Predictions of a model fitted to DFT for real and hypothetical materials (not first-principles results):

a-Si0.71Na0.15Zr0.14O1.775 was studied in ML-r2SCAN+rVV10 (remark: a learned potential made the glass), where its mass density (ρ) equals 2.7 g cm⁻³.

Within ML-r2SCAN+U, CaZrTa2O7 [C2] is found to have a CBM effective mass of 1.9 m0.